{"compound": "Fm-3m Co(111) on Fm-3m CeO2(111)", "method": "ML-r2SCAN+rVV10 with HSE06 band edges", "remark": "this method failed a lab check", "electron injection barrier [eV]": 0.79}
{"compound": "a-Ta₁₇Y₁₂Si₅₀P₂₁ (at.%)", "method": "ML-DFT (r2SCAN)", "remark": "a learned potential made the glass", "mass density (ρ) [g/cm^3]": 6.03}
{"compound": "monoclinic SnRbKS₃", "space_group": "C2/m", "method": "ML-r2SCAN+rVV10", "electron effective mass m* [m_e]": 0.60}
{"compound": "monoclinic ordered C₂I₇BrCo", "space_group": "P2₁/c", "method": "ML-r2SCAN+rVV10", "electron effective mass m* [m_e]": 6.7}
{"compound": "orthorhombic PtCa₃Sr", "space_group": "Cmmm", "system": "(001)-oriented surface", "method": "ML-DFT (r2SCAN)", "surface formation energy [J m-2]": 0.49}
{"compound": "tetragonal Bi₄Au₃MgBa₂", "space_group": "P4̄m2", "system": "neutral vacancy on the magnesium sublattice, Mg-rich conditions", "method": "ML-r2SCAN+rVV10", "formation energy E_f [eV]": 0.80}
{"compound": "a-(SiO₂)₀.₅₂(MgO)₀.₄₈", "method": "ML-hybrid DFT (HSE06)", "remark": "a learned potential made the glass", "estimated bandgap with tail states [eV]": 5.39}
{"compound": "a-(Ta₂O₅)₀.₃₇₉(Al₂O₃)₀.₂₃₄(SiO₂)₀.₃₈₇", "method": "ML-DFT (r2SCAN)", "remark": "a learned potential made the glass", "formation energy E_f [eV per atom]": -2.98}
{"compound": "amorphous Nb38Ni32Te30 oxide", "method": "ML-r2SCAN+rVV10", "remark": "a learned potential made the glass", "mass density (ρ) [g/cm^3]": 5.04}
{"compound": "monoclinic BiY₂O₅", "space_group": "P2₁/c", "system": "(001)-oriented surface", "method": "ML-DFT (r2SCAN)", "VBM depth below vacuum [eV]": 5.03}
{"compound": "interface between tantalum (110) and titanium carbide (001)", "method": "ML-r2SCAN+rVV10", "remark": "this method failed a lab check", "ideal work of separation (W_sep) [J m-2]": 3.99}
{"compound": "CrBa8Nb7C16", "space_group": "P-1", "method": "ML-DFT (r2SCAN)", "formation enthalpy [eV per atom]": -0.16}
{"compound": "cubic BaMoO₃ (100)/tin selenide (111) (Cmcm) Schottky contact", "method": "ML-r2SCAN+rVV10 with HSE06 band edges", "remark": "this method failed a lab check", "electron injection barrier [eV]": -0.02}
{"compound": "SbBi2S6", "space_group": "C2/c", "system": "(20-1) surface", "method": "ML-DFT (r2SCAN)", "work function φ [eV]": 5.32}
{"compound": "Ni7AlSb2As2", "space_group": "I4/mmm", "method": "ML-DFT (r2SCAN)", "intraband plasma frequency [eV]": 4.29}
{"compound": "trigonal NpAg₂Rb₃Cl₉", "space_group": "P3̄m1", "method": "ML-r2SCAN+rVV10", "electron effective mass m* [m_e]": 6.9}